# ML estimates for known or invented materials (not calculations)

| Crystal | Functional | Density [g cm⁻³] |
|---|---|---|
| melt-quenched amorphous Ga$_{29}$Al$_{10}$Ge$_{47}$S$_{14}$ (at.%) | an ML model of a learned potential | 4.4 |